Rough figures, taken from calculations and perturbed at random

- monoclinic HfO2, La on Hf's site next to Ta on Hf's site: approximate HSE06 0/-1 ionization level above the VBM 4.41 eV
- monoclinic ZrO2, vacancy left by a missing O atom paired with Sr occupying one Zr site at nearest-neighbour distance: approximate HSE06 (remark: the host may rearrange around Sr_Zr–v_O(+2)) (+2/0) level measured from the valence band maximum 1.17 eV
- wurtzite GaN, In_Ga substitution beside Fe at a Ga site: approximate HSE06 transition level above valence band (+1/0) 0.14 eV
- diamond cubic Si (Fd-3m), Si at an interstitial site and one B atom in place of a host Si atom on neighbouring sites: approximate HSE06 +1/-1 charge-state transition energy above the VBM 1.07 eV
- 4H-CSi, vanadium substituting for silicon complexed with interstitial carbon: approximate HSE (remark: at or just beyond a band edge in HSE06) trap level E_t − E_v (2−/−) 3.42 eV
- HfZrO4 (Pc), complex of Ga substituting for Hf and a W atom occupying a Hf site, an ordered alloy: approximate HSE06 (remark: some electrons of Ga_Hf–W_Hf(-4) may be the host's own; some electrons of Ga_Hf–W_Hf(-7) may be the host's own; Ga_Hf–W_Hf(-7) may not be converged; the host may rearrange around Ga_Hf–W_Hf(-7); a level of Ga_Hf–W_Hf may be missing) -4/-7 level relative to the VBM 5.22 eV
- alpha-Al2O3, Ge on Al's site next to N on O's site: approximate HSE06 0/-2 thermodynamic level (from VBM) 6.2 eV
- hexagonal La2O3 (P-3m1), Zr_La-V_La pair: approximate HSE06 (remark: the host may rearrange around Zr_La–v_La(-4); Zr_La–v_La(-4) may not be converged) transition level above valence band (-3/-4) 5.13 eV
- wurtzite AlN, Zr at a site normally held by Al in the first coordination shell of one Zn atom in place of a host Al atom: approximate HSE06 0/-1 level relative to the VBM 5.23 eV